ML-r2SCAN+rVV10 gives GeO2 (101) (P4_2/mnm)/CaGa4O7 (100) (C2/c) (remark: this method failed a lab check) an ideal work of separation (W_sep) of 1.97 J m⁻².
ML-r2SCAN+rVV10 with HSE06 band edges gives P21/m V2O5(001) on Cmcm InPO4(001) a valence band step from InPO4 to V2O5 of -1.83 eV.
ML-r2SCAN+rVV10 with HSE06 band edges predicts that NiSi2 (110) (Fm-3m) deposited on MgBe2N2 (0001) (P-3m1), fit 4 (remark: this method failed a lab check) has a Schottky barrier Φn of 4.18 eV.
ML-hybrid DFT (HSE06) predicts that monoclinic Na3Sr2TaO6 in C2/m, No. 12 has a high-frequency relative permittivity of 3.13.
ML-DFT (r2SCAN) predicts that the (100) surface of Li3Y7Ge2S8 in P-1 has a surface energy per unit area of 0.61 J m⁻².
ML-r2SCAN+U gives triclinic HfTi3O8 in P1, No. 1 a hole effective mass of 3.10 m0.
ML-RPBE gives a (100)-oriented surface of cubic In3SnTeAsPd2 in Fm-3m, No. 225 a RPBE-calculated oxygen adsorption energy ΔE_O* of 0.94 eV.
ML-HSE06 + spin-orbit coupling gives the GaSb0.125As0.875/Al0.0625Ga0.9375As0.75Sb0.25 interface grown on GaAs(001) (remark: this method failed a lab check) a conduction band step from GaAs0.875Sb0.125 to Al0.0625Ga0.9375As0.75Sb0.25 of 0.12 eV.
ML-r2SCAN+rVV10 gives amorphous In0.54Zn0.3Hf0.16O1.43 (remark: a learned potential made the glass) a density of 7.08 g/cc.
ML-r2SCAN+rVV10 gives amorphous P0.58Al0.42O2.08 (remark: a learned potential made the glass) a Young's modulus of 66 GPa.
ML-r2SCAN+rVV10 gives monoclinic La4YON4 in C2/m, No. 12 a modulus of rigidity (G) of 80 GPa.
ML-hybrid DFT (HSE06) gives monoclinic LiAgYCl5 in C2/c, No. 15 a high-frequency relative permittivity of 2.86.